These calculated values have been blurred a little, so none is exact.

For amorphous ZrO2 with a crystalline Hf3NbN4 overlayer, with 7 interfacial O atoms per nm² (remark: a learned potential made the glass), the W_sep (unrelaxed) expected from approximate r²SCAN is 5.71 J/m2.
For the ε(6+/3+) − E_v of C on O's site next to a vacancy of O in HfZrO4 (Pc, an ordered alloy) (remark: the host may rearrange around C_O–v_O(+6); C_O–v_O(+6) may not be converged), approximate r²SCAN yields 1.38 eV.
Turning to a complex of Sc on the Hf site and C on the O site in monoclinic ordered Hf0.5Zr0.5O2 (Pc, long-range-ordered alloy) (remark: the host may rearrange around C_O–Sc_Hf(+3)), the approximate PBE0 ε(3+/2+) − E_v amounts to about 4.11 eV.
The approximate r2SCAN+rVV10 with HSE06 band edges data give the CBM of Mo0.75W0.25Se2 relative to WSSe for a vertical Mo0.75W0.25Se2/WSSe heterostructure of monolayers as about -0.70 eV.
Approximate HSE metastable E_c − ε(+/0) for Si on the Al site in theta-Al2O3: 0.41 eV.
In this work, the VBM of In2Se3-tet relative to SnS for a vertical SnS/In2Se3-tet heterostructure of monolayers (remark: this method failed a lab check: barrier for holes) at the approximate r2SCAN+rVV10 with HSE06 band edges level is -0.79 eV.
What does approximate HSE06+SOC give for the VBM of In0.3125Al0.375Ga0.3125As relative to In0.0625Ga0.9375As0.8125P0.1875 of In0.3125Al0.375Ga0.3125As/In0.0625Ga0.9375As0.8125P0.1875 grown on GaAs(001)? about -0.1 eV.
The approximate r²SCAN number for the dopant energy on the Ge sublattice deep inside Si0.5Ge0.5, relative to the primary interface site of C in place of Ge or Si at the interface of Si0.5Ge0.5 on Si(111) (1.95×10¹⁴ per cm²) (remark: the alloy is an ordered stand-in) is 0.11 eV.
The approximate HSE06+SOC (Ansatz) data give the Φ_Bn shift for substitutional B on Si site 1 of plane 3, with 4 Si nearest neighbors, in sample 23 of an amorphous Ti0.50Si0.50 contact to Si as 0.6 eV.
Approximate HSE puts the E_bind for neutral defects (positive = bound) for Na on Ca's site next to interstitial H in CaF2 (Fm-3m) at 6.50 eV.
Based on approximate HSE, the metastable E_c − ε(2+/+) for Si on Al's site next to a vacancy of As in zinc-blende AlAs (F-43m) (remark: Si_Al–v_As can rearrange into a lower defect) is estimated at about 1.3 eV.
Within approximate HSE, the E_bind for neutral defects (positive = bound) for C on O's site next to N on O's site in alpha-quartz SiO2 (P3221) comes to 2.42 eV.
The E_seg,min for Nb dissolved in Mo at 500 K, according to approximate r²SCAN, is 0.3 eV.
Note that the approximate HSE ε(2+/+) − E_v for Ca on La's site next to a vacancy of O in rhombohedral LaAlO3 (R-3c) is -0.26 eV.
For interstitial H (H_{i}) diffusion in AlN (q = -1), the migration barrier along [0 0 1] expected from approximate r²SCAN is 2.09 eV.
Note that the approximate r2SCAN+rVV10 with HSE06 band edges VBM of CsCuO relative to K2Te for Cmcm CsCuO(110) on Fm-3m K2Te(111) is -0.24 eV.
